Estimated by a model fitted to DFT

{"compound": "zinc-blende ZnSe", "system": "single Be atom replacing Zn paired with the O_i defect at nearest-neighbour distance", "method": "ML-predicted HSE06", "remark": "shallow levels aren't counted", "location of ε(+1/0) above the valence band edge [eV]": 0.08}
{"compound": "molybdenite (MoS2)", "space_group": "P63/mmc", "system": "V_Mo-N_i pair", "method": "estimated HSE06", "binding energy (positive if they attract) (v_Mo(-1) + N_i(0) → v_Mo–N_i(-1)) [eV]": 2.24}
{"compound": "alpha-quartz SiO2", "space_group": "P3221", "system": "substitutional C on the Si site in the first coordination shell of one Fe atom in place of a host Si atom", "method": "ML-predicted HSE06", "remark": "shallow levels aren't counted", "transition level above valence band (0/-1) [eV]": 2.4}
{"compound": "bulk 2H-WS2", "system": "nearest-neighbor pair of a fluorine atom at an interstitial site and indium in place of one tungsten atom", "method": "estimated HSE06", "complex binding energy for total charge -3 [eV]": -0.76}
{"compound": "ferroelectric orthorhombic HfO2", "system": "single As atom replacing Hf adjacent to one La atom in place of a host Hf atom", "method": "surrogate HSE06", "complex binding energy, As_Hf(-3) + La_Hf(-1) → As_Hf–La_Hf(-4) [eV]": 0}
{"compound": "cubic Sc2O3", "system": "Te-on-O substitution with interstitial Mn as its nearest neighbour", "method": "surrogate HSE06", "pair binding energy (Te_O(0) + Mn_i(+2) → Te_O–Mn_i(+2)) [eV]": 0.58}
{"compound": "α-quartz GeO2", "space_group": "P3121", "system": "Be_Ge-K_Ge complex", "method": "ML-HSE06", "binding energy (positive if they attract) (Fermi level at the conduction band's bottom) [eV]": -2.09}
{"compound": "3C-SiC", "system": "Ge_Si-V_Si complex", "method": "ML-predicted HSE06", "remark": "shallow levels aren't counted", "energy of the +1/0 transition above the valence band top [eV]": 0.06}